intermetallic Au4Ga2Sn (R-3m, No. 166) by ML-r2SCAN → plasma frequency 7.2 eV
intermetallic HfPdGa2V (Fmm2, No. 42) by ML-r2SCAN → plasma frequency 2.3 eV
Mg6Al9Ni20 (Cmce) by ML-r2SCAN → plasma frequency 2.8 eV
MgSc3Zn16Cu10Ir (C2/m, No. 12) by ML-r2SCAN → plasma frequency 3.9 eV
strontium yttrium telluride (SrY5Te6) (C2/m, No. 12) by ML-r²SCAN+rVV10 → plasma frequency 4.1 eV
La7MgNb12Fe (P4/mmm) by ML-r2SCAN → plasma frequency 3.1 eV
titanium hafnium silicide (Ti3Hf2Si) (Fd-3m, No. 227) by ML-r2SCAN → plasma frequency 1.7 eV
intermetallic Cu2Ni3Ir20 (P-3m1, No. 164) by ML-r2SCAN → plasma frequency 4.9 eV
yttrium bismuth telluride (Y6BiTe4) (Cmcm, No. 63) by ML-r2SCAN → plasma frequency 2.1 eV
Hf2Sc2MnInIr2 (Fm-3m, No. 225) by ML-r2SCAN → plasma frequency 2.9 eV
calcium silver gallium nitride (Ca2AgGaN) (P21/m, No. 11) by ML-r2SCAN → plasma frequency 3.4 eV
intermetallic Y8Mg7Zn4Ga3 (P4/mmm, No. 123) by ML-r2SCAN → plasma frequency 2.5 eV